{"formula": "RbSiBi4Te4Se10", "sg": "Fmm2, orthorhombic", "xc": "ML-r2SCAN", "remark": "without LO-TO splitting", "highest optical phonon frequency at Γ [1/cm]": 381}
{"formula": "PbTe3", "sg": "Pmm2", "xc": "ML-r2SCAN+rVV10", "plasma frequency [eV]": 6.47}
{"formula": "non-crystalline Ge27As9S64", "xc": "ML-r2SCAN+D3", "remark": "a learned potential made the glass", "formation energy [eV per atom]": -0.23}
{"formula": "non-crystalline As27Si13Ge14S46", "xc": "ML-r2SCAN+D3", "remark": "a learned potential made the glass", "formation energy [eV per atom]": -0.27}
{"formula": "Lu3Si5 on AlAs(001)", "xc": "ML-r2SCAN", "interfacial energy [J/m²]": 0.25}
{"formula": "Pm-3m KZnF3(100) on Pm-3m SrZrO3(100)", "xc": "ML-r2SCAN+rVV10", "remark": "this method failed a lab check", "interface separation energy [J/m²]": 2.27}
{"formula": "Tl(0001)/orthorhombic perovskite-type CaZrO3(001) stack", "xc": "ML-r2SCAN+rVV10 with HSE06 band edges", "ΦBn [eV]": 1.81}
{"formula": "Ca2InMoO5N", "sg": "Cmc2_1, orthorhombic", "case": "(010) slab", "xc": "ML-r2SCAN", "ionization potential [eV]": 6.28}